Rough figures, taken from calculations and perturbed at random

θ-Al2O3 (space group C2/m), N at an O site paired with a vacant Al site by approximate HSE06 (remark: N_O–v_Al can rearrange into a lower defect) → energy released by the reaction N_O(+1) + v_Al(-1) → N_O–v_Al(0) 2.9 eV
4H-SiC, B atom occupying a Si site paired with a S atom occupying a C site by approximate HSE06 → transition level above valence band (+1/0) 2.73 eV
SiGe (space group F-43m), Ta migration by the interstitial mechanism, ordered zinc-blende, charge +1, unpaired electrons: 2 by approximate r2SCAN → hopping barrier for long-range diffusion (in all three dimensions) 2.47 eV
beta-Ga2O3 (space group C2/m), Li substituting for Ga beside Be on the Ga site by approximate HSE06 → -1/-2 level relative to the VBM 2.02 eV
monoclinic HfO2, nearest-neighbor pair of Mg substituting for Hf and Lu replacing a Hf atom by approximate HSE06 (remark: the host may rearrange around Lu_Hf–Mg_Hf(+2); the host may rearrange around Lu_Hf–Mg_Hf(+1)) → energy of the +2/+1 transition above the valence band top 0.37 eV
HfSiO4 (space group I41/amd), F_O-F_O pair by approximate HSE06 (remark: F_O–F_O(0) has rearranged away from the named sites; the host may rearrange around F_O–F_O(0)) → +2/0 level, VBM-referenced 4.61 eV
sphalerite-type CdTe, sodium on the cadmium site paired with a sodium atom occupying a cadmium site by approximate HSE06 → energy released by the reaction Na_Cd(-1) + Na_Cd(-1) → Na_Cd–Na_Cd(-2) -0.5 eV
monoclinic ZrO2 (space group P21/c), first-neighbour pair formed by Ga substituting for Zr and substitutional Ta on the Zr site by approximate HSE06 (remark: the host may rearrange around Ga_Zr–Ta_Zr(+2); the host may rearrange around Ga_Zr(+1)) → binding energy (positive if they attract) (Ga_Zr(+1) + Ta_Zr(+1) → Ga_Zr–Ta_Zr(+2)) 0.05 eV
cubic Y2O3 (space group Ia-3), Zr on Y's site by approximate HSE06 → CBM-referenced depth of ε(+1/0) 0.86 eV
2H-AlN, substitutional Mg on the Al sublattice next to Mg in place of one Al atom by approximate HSE06 → pair binding energy at total charge -1 0.03 eV
HfZrO4 (space group Pc), W on the Hf sublattice as a nearest neighbour of substitutional Sr on the Hf site, an ordered alloy by approximate HSE06 → CBM-referenced depth of ε(0/-1) 2.15 eV
zinc-blende GaAs, single H interstitial as a nearest neighbour of a vacancy left by a missing Ga atom by approximate HSE06 (remark: v_Ga–H_i can rearrange into a lower defect; v_Ga can rearrange into a lower defect) → complex binding energy for total charge -1 2.12 eV
silicon, Al on Si's site next to a vacancy of Si by approximate HSE06 → -1/-2 level relative to the VBM 0.73 eV
α-GaN, nearest-neighbour pair of a single Mn atom replacing Ga and Li substituting for Ga by approximate HSE06 → neutral complex dissociation energy 1.83 eV
BN (space group F-43m), one C atom in place of a host N atom with C at a site normally held by B as its nearest neighbour by approximate HSE06 → binding energy in the neutral charge state 6.03 eV
bulk 2H-MoS2, 1NN complex of substitutional W on the Mo site with substitutional C on the S site by approximate HSE06 → binding energy (positive if they attract) (between neutral defects) 0.01 eV
AlAs, +1 state of Sb_i, zinc-blende by approximate r2SCAN → migration barrier (in all three dimensions) 1.12 eV
bixbyite In2O3, Zr_In-F_i complex by approximate HSE06 → +1/0 thermodynamic level (from VBM) 0.65 eV